ML-r²SCAN predicts that Hf2Fe3Ba (P6_3/mmc) has a largest spin magnetic moment in an atom-centered sphere of 2.4 μ_B. ML-r²SCAN gives HfMnAl4Zn2 (P4/mmm) a largest spin magnetic moment in an atom-centered sphere of 2.7 μ_B. ML-r²SCAN+U predicts that ZnBiCoO4 (P-1) has a largest spin magnetic moment in an atom-centered sphere of 2.7 μ_B. ML-r²SCAN predicts that LaCoH4 (P-1) has a largest spin magnetic moment in an atom-centered sphere of 1.2 μ_B. ML-r²SCAN predicts that GeSc6Mn2 (C2/m) has a largest spin magnetic moment in an atom-centered sphere of 3.5 μ_B. ML-r²SCAN predicts that Mo3IrPtB3 (R3m) has a largest spin magnetic moment in an atom-centered sphere of 0.3 μ_B. ML-r²SCAN+U+rVV10 gives C4H6CoO6 (P21/c) a largest spin magnetic moment in an atom-centered sphere of 2.6 μ_B. ML-r²SCAN+U predicts that CsBaCoF6 (F-43m) has a largest spin magnetic moment in an atom-centered sphere of 3.0 μ_B. ML-r²SCAN predicts that SrCoPdGe2 (I-4m2) has a largest spin magnetic moment in an atom-centered sphere of 1.6 μ_B. ML-r²SCAN predicts that Cr5Cu9Ag6Pt20 (I4/mmm) has a largest spin magnetic moment in an atom-centered sphere of 3.1 μ_B. ML-r²SCAN+U gives Cs2Cu2Si4S11 (P-1) a largest spin magnetic moment in an atom-centered sphere of 0.6 μ_B. ML-r²SCAN+U predicts that SrV2O4 (R3m) has a largest spin magnetic moment in an atom-centered sphere of 1.5 μ_B. ML-r²SCAN gives Y2Mn2In8AgBi2 (Cmcm) a largest spin magnetic moment in an atom-centered sphere of 3.7 μ_B. ML-r²SCAN+U predicts that Al4Co3Ge3O12 (Iba2) has a largest spin magnetic moment in an atom-centered sphere of 2.4 μ_B. ML-r²SCAN predicts that Nb2Co8Al (C2/m) has a largest spin magnetic moment in an atom-centered sphere of 1.8 μ_B. ML-r²SCAN+U gives Ba2MnNb2O8 (C2/c) a largest spin magnetic moment in an atom-centered sphere of 4.2 μ_B. ML-r²SCAN predicts that SiFe3Ga2 (P-3m1) has a largest spin magnetic moment in an atom-centered sphere of 2.3 μ_B. ML-r²SCAN+U predicts that PuO(OLi) (P2_1/m) has a largest spin magnetic moment in an atom-centered sphere of 4.4 μ_B. ML-r²SCAN+U gives β-nickel(II) pyrophosphate a largest spin magnetic moment in an atom-centered sphere of 1.8 μ_B. ML-r²SCAN gives Ni2Pt9Au (P4/mmm) a largest spin magnetic moment in an atom-centered sphere of 1.2 μ_B. ML-r²SCAN gives Mg2Sc10Cr18Ag11Sb3 (I-4m2) a largest spin magnetic moment in an atom-centered sphere of 3.4 μ_B. ML-r²SCAN predicts that BiRh2Ir2 (Immm) has a largest spin magnetic moment in an atom-centered sphere of 0.4 μ_B. ML-r²SCAN+U gives NiCoGeO4 (P4_122) a largest spin magnetic moment in an atom-centered sphere of 2.5 μ_B. ML-r²SCAN+rVV10 gives CuCrTe4 (C2/m) a largest spin magnetic moment in an atom-centered sphere of 3.1 μ_B. ML-r²SCAN predicts that VGaAl3 (R3m) has a largest spin magnetic moment in an atom-centered sphere of 1.0 μ_B. ML-r²SCAN predicts that Ba3Cr4Ga8Cu12 (I-4m2) has a largest spin magnetic moment in an atom-centered sphere of 3.3 μ_B. ML-r²SCAN predicts that LaMgCo (Cmcm) has a largest spin magnetic moment in an atom-centered sphere of 1.6 μ_B. ML-r²SCAN gives La12Be6Ni4GeBi (I4/mmm) a largest spin magnetic moment in an atom-centered sphere of 0.2 μ_B. ML-r²SCAN gives Cr2CoPd (I4/mmm) a largest spin magnetic moment in an atom-centered sphere of 2.9 μ_B. ML-r²SCAN gives Ni2Pt2Zn3 (C2/m) a largest spin magnetic moment in an atom-centered sphere of 0.5 μ_B. ML-r²SCAN+U gives InCr(SO4)2 (C2/m) a largest spin magnetic moment in an atom-centered sphere of 2.6 μ_B. ML-r²SCAN predicts that HgIrSb (P4/nmm) has a largest spin magnetic moment in an atom-centered sphere of 0.3 μ_B.